MgAl2Te4 in bilayer form by ML-r²SCAN+rVV10 (remark: this method failed a lab check) => work of adhesion 0.23 J/m2
bilayer HfS2 by ML-r²SCAN+rVV10 (remark: this method failed a lab check) => work of adhesion 0.27 J/m2
bilayer GeAs2S6 by ML-r²SCAN+rVV10 (remark: this method failed a lab check) => work of adhesion 0.26 J/m2
MoO2 in bilayer form by ML-r²SCAN+rVV10 (remark: this method failed a lab check) => work of adhesion 0.45 J/m2